# Approximate values from a learned model for real and hypothetical materials (not first-principles results)

Within ML-r²SCAN+rVV10, FeB-type TiB(210) with a Pt(001) overlayer (remark: this method failed a lab check) is found to have a work of separation of 5.31 J/m².

C49-type ZrSi<sub>2</sub>(111) with an AgMg(110) overlayer was studied in ML-r²SCAN+rVV10 (remark: this method failed a lab check), where its work of separation equals 1.75 J/m².

Within ML-r²SCAN+rVV10, Ba(110) on Ta3N5(110) (pseudobrookite structure) (remark: this method failed a lab check) is found to have a work of separation of 1.57 J/m².

Within ML-r²SCAN+rVV10, Os(0001) on Ti2N(110) (anti-rutile structure) (remark: this method failed a lab check) is found to have a work of separation of 4.22 J/m².

Within ML-r²SCAN+rVV10, anti-rutile-type Ti<sub>2</sub>N(101) with a Ni(111) overlayer (remark: this method failed a lab check) is found to have a work of separation of 3.63 J/m².

CuZn(110) on La-ended La2SiO5(010) (X1 oxyorthosilicate structure) was studied in ML-r²SCAN+rVV10 (remark: this method failed a lab check), where its work of separation equals 0.82 J/m².

Within ML-r²SCAN+rVV10, FeB-type HfSi(210) with a Ta(110) overlayer (remark: this method failed a lab check) is found to have a work of separation of 3.92 J/m².

Within ML-r²SCAN+rVV10, SiO<sub>2</sub>(001) (α-cristobalite type) with a Na(110) overlayer (remark: this method failed a lab check) is found to have a work of separation of 1.71 J/m².